Read every value below as a machine-learned estimate of what the stated method would give, not as a calculation or measurement. Some random noise has been added.

ML-predicted r2SCAN predicts the segregation energy per dopant atom for the S_Si substitutional defect at the interface that SiGe(110) forms with ZrGe2 (C49) (remark: an idealized interface) to be about -2.49 eV.
With exchange and correlation described by ML-predicted HSE06, the binding energy (neutral pair relative to its separate neutral parts, positive if bound) for one Sn atom in place of a host Cu atom and the Ti interstitial in adjacent positions in the cuprite Cu2O lattice is 0.48 eV.
Turning to anti-CdI2-type Ta2C(01-12) covered first with 5.9 atoms of P per square nanometre and then with TiN(001) (remark: not checked against measurements), the ML-predicted r2SCAN relaxed interfacial work of separation amounts to about 0.4 J/m².
Going by ML-predicted r2SCAN, the work of adhesion (energy per area to part the interface into relaxed surfaces, leaving the impurity where the energy is lower) for NiAl(110) in contact with K-ended cubic perovskite-type KMgF3(001) across an interface containing Cl at an areal density of 4.2 nm^-2 (remark: not checked against measurements) should be 0.0 J/m².
For the pair binding energy (energy of the isolated neutral defects minus that of the neutral pair) of Te substituting for Ge in the first coordination shell of Ga occupying one Ge site in germanium, ML-predicted HSE06 yields about 0.9 eV.
The ML-predicted HSE06 value of the pairwise binding energy for Re on the Si sublattice with substitutional H on the C site as its nearest neighbour in 3C-SiC (remark: all defects neutral) is 1.69 eV.
Note that the ML-predicted HSE06 neutral-pair binding energy (positive when the pair is more stable than its separate neutral parts) for HfZrO4 with substitutional Be on the Zr site sitting right next to the Mn_i defect is about 5.8 eV.
Going by ML-predicted HSE06, the pair stabilization energy (energy saved by combining two neutral defects into a neutral complex) for O occupying one Si site and an extra Co atom between lattice sites on neighbouring sites in SiGe (F-43m) should be about 1.8 eV.
In the case of In on the Si sublattice sitting between the Au (fcc) film and the Si(111) surface (remark: an idealized interface), the minimum segregation energy (interface minus semiconductor interior, at the most favourable site) from ML-predicted r2SCAN is -2.23 eV.
Based on ML-predicted r2SCAN, the segregation energy (best interface site versus semiconductor bulk, negative values favour pile-up) for the Pd_i defect located at the SiGe3(001)/amorphous Ta0.8Zr0.2O2.4 boundary (remark: an idealized interface; a learned potential made the glass) is estimated at 0.4 eV.
Question: For the nearest-neighbour pair of a single Cl atom replacing S and substitutional Pt on the Zn site in ZnS (F-43m), what is the pair binding strength (energy by which the neutral pair lies below its separate neutral constituents) in ML-predicted HSE06? Answer: about 1.2 eV.
We consider Au at an interstitial site taken up by a single In vacancy in zinc-blende InP, for which the ML-predicted HSE06 binding energy (energy released when two neutral defects form a neutral pair) is about 3.67 eV.
ML-predicted HSE06 predicts the defect binding energy (pair and separate parts all uncharged, positive means bound) for substitutional Na on the B site and an interstitial Co atom in adjacent positions in the cubic BN lattice to be 7.0 eV.
At the ML-predicted r2SCAN level, the film-substrate work of separation (including relaxation, with the impurity remaining on the surface where it is more stable) for AgMg(110) deposited over 9.8 atoms/nm² of O on TiSi-ended Ti5Si3(10-11) (Mn5Si3 structure) (remark: not checked against measurements) is 1.7 J/m².
The ML-predicted HSE06 pair binding energy (neutral charge states, negative if unbound) for the first-neighbour pair formed by the Al-on-Ga substitution and substitutional H on the As site in GaAs is 0.1 eV.
For the Te-on-Si substitution at the interface that SiGe(110) forms with Sc (remark: an idealized interface), the segregation energy at the ML-predicted r2SCAN level of theory is -3.02 eV.
